ML estimates for possibly hypothetical materials (not simulated directly).

We ran ML-r2SCAN on a learned potential's paths on Ni vacancy (v_Ni) diffusion in Ni2TiO4 [P4122, #91] (ion charge: 2, path: the easiest) and found that its migration barrier is 0.74 eV. When interstitial Pt diffusion in Rh5PtZn6 [Cmmm, #65] (path: the easiest) is calculated with ML-r2SCAN on a learned potential's paths, the migration barrier is 0.70 eV. When Ge vacancy (v_Ge) diffusion in Sc2ZrGe3 [Cmcm, #63] (path: the easiest) is calculated with ML-r2SCAN on a learned potential's paths, the migration barrier is 0.54 eV. We ran ML-r2SCAN on a learned potential's paths on Pd migration by the interstitial mechanism in Ta4Pd3Te16 [C2/m] (path: the easiest) and found that its migration barrier is 0.79 eV. When Cu migration by the vacancy mechanism in Li4Cu2SbP [Pmn21] (charge: 2, path: the easiest) is calculated with ML-HSE06 on a learned potential's paths, the migration barrier is 0.67 eV. When Mg vacancy (v_Mg) diffusion in Ca2MgSb2 [Ibam, #72] (ion charge: 2, path: the easiest) is calculated with ML-HSE06 on a learned potential's paths, the migration barrier is 0.93 eV. We ran ML-r2SCAN+rVV10 on a learned potential's paths on Sn vacancy (v_Sn) diffusion in Y2Al2Sn3Sb6Te18 [R-3, #148] (ion charge: 2, path: the easiest) and found that its migration barrier is 1.52 eV. When interstitial Se diffusion in Sn2Se3 [Pnma, #62] (path: the easiest) is calculated with ML-r2SCAN+rVV10 on a learned potential's paths, the migration barrier is 0.40 eV.